Estimates, from a fitted model

# ML-estimated hardness [HV]
CeAlSi$_{0.1}$Cu$_{0.9}$: 544
Mn2Bi11: 56
Cu$_{12}$As$_{4}$N$_{13}$: 560
Cs4ZnP2: 111
Hf$_{2}$NC: 2424
V$_{3}$Ga$_{4}$Te$_{2}$FePd$_{2}$: 433
BaH$_{2}$C$_{4}$O$_{4}$: 261
Gd$_{6}$Si$_{2}$Se$_{3}$O$_{10}$: 682
Hg$_{4}$ZnGaAlTe$_{8}$ (F-43m): 118
SrLaTlS3 (Cmcm): 178
LaCo$_{4}$B: 714
Hf$_{4}$AlC$_{3}$: 846
ErGa6: 322
ZnGe$_{2}$: 401
Mo2N3: 1863
Co$_{0.864}$Zn$_{0.096}$Fe$_{0.015}$Ni$_{0.029}$SbO$_{0.996}$ (Pbca): 866